ScZr2C3 (C2/m)
functional: ML-DFT (r2SCAN)
resistivity times mean free path along best axis: 12.0 ×10⁻¹⁶ Ω m²

La2Re6Ag4SnP16 (Pmm2)
functional: ML-DFT (r2SCAN)
resistivity times mean free path along best axis: 31.4 ×10⁻¹⁶ Ω m²

orthorhombic Rh2RuSc3Ge3 (Amm2)
functional: ML-DFT (r2SCAN)
resistivity times mean free path along best axis: 6.25 ×10⁻¹⁶ Ω m²

monoclinic Y6C2NbS3 (C2/m)
functional: ML-DFT (r2SCAN)
resistivity times mean free path along best axis: 28.4 ×10⁻¹⁶ Ω m²

rhombohedral Ga4Pd2TcY (R-3m)
functional: ML-DFT (r2SCAN)
resistivity times mean free path along best axis: 13.7 ×10⁻¹⁶ Ω m²

monoclinic AuPbCu2Zn7 (Pm)
functional: ML-DFT (r2SCAN)
resistivity times mean free path along best axis: 10.5 ×10⁻¹⁶ Ω m²

monoclinic Ga4PdLa (P21/m)
functional: ML-DFT (r2SCAN)
resistivity times mean free path along best axis: 14.3 ×10⁻¹⁶ Ω m²

monoclinic Sn4Ag2Y3 (C2/m)
functional: ML-DFT (r2SCAN)
resistivity times mean free path along best axis: 23.3 ×10⁻¹⁶ Ω m²

orthorhombic AlAuCaSr (Imma)
functional: ML-DFT (r2SCAN)
resistivity times mean free path along best axis: 13.9 ×10⁻¹⁶ Ω m²

tetragonal BiCu3Pd12 (P4/mmm)
functional: ML-DFT (r2SCAN)
resistivity times mean free path along best axis: 11.3 ×10⁻¹⁶ Ω m²

CeAg2Ge2 (I4/mmm)
functional: ML-DFT (r2SCAN)
resistivity times mean free path along best axis: 23.2 ×10⁻¹⁶ Ω m²

rhombohedral Ga2Ni3Mg2 (R-3m)
functional: ML-DFT (r2SCAN)
resistivity times mean free path along best axis: 10.3 ×10⁻¹⁶ Ω m²

Zn4CoBIrPt2 (I41/amd)
functional: ML-DFT (r2SCAN)
resistivity times mean free path along best axis: 17.1 ×10⁻¹⁶ Ω m²

trigonal Pb4AuPt3 (P-3m1)
functional: ML-DFT (r2SCAN)
resistivity times mean free path along best axis: 12.1 ×10⁻¹⁶ Ω m²

tetragonal C3Mn (P4/mmm)
functional: ML-DFT (r2SCAN)
resistivity times mean free path along best axis: 26.2 ×10⁻¹⁶ Ω m²

ZrNAs (Pmmn)
functional: ML-r2SCAN+rVV10
resistivity times mean free path along best axis: 13.2 ×10⁻¹⁶ Ω m²